# Estimates from a network trained on simulations for known or invented materials (not calculations)

We ran ML-r2SCAN+rVV10 on the interface between Sb(0001) and Al-ended 211 MAX-type Nb2AlC(0001) (remark: this method failed a lab check) and found that its ideal work of separation (W_sep) is 1.08 J/m². We ran ML-DFT-r2SCAN on a Ta5Si3 contact to CdTe(001) and found that its energy per unit interface area is 1.35 J/m². When the (01-12) surface of SrAu9Bi2 [R-3m] is calculated with ML-DFT-r2SCAN, the surface energy σ is 0.73 J/m². When Na2SrCl4 [Cmc21] is calculated with ML-DFT-HSE06, the estimated E_gap is 6.45 eV. We ran an ML model of a dielectric-dependent hybrid + spin-orbit coupling on the Sr0.5Pb0.5Zr0.75Hf0.25O3/Ba0.5Pb0.5TiO3 heterojunction, pseudomorphic on K0.5Na0.5NbO3(001) (remark: this method failed a lab check) and found that its barrier height for electrons going from Sr0.5Pb0.5Zr0.75Hf0.25O3 to Ba0.5Pb0.5TiO3 is -1.42 eV. When a-S21Si59Te20 is calculated with ML-r2SCAN with HSE06's shift (remark: a learned potential made the glass; this method failed a lab check), the estimated Tauc-plot optical bandgap is 1.38 eV. When a film of ScPt(110) on InBr(110) is calculated with ML-r2SCAN+rVV10 with HSE06 band edges (remark: this method failed a lab check), the n-SBH is 0.54 eV. When the interface between Mo(110) and fluorite-type NiSi2(111) is calculated with ML-r2SCAN+rVV10 (remark: this method failed a lab check), the ideal work of separation (W_sep) is 3.90 J/m².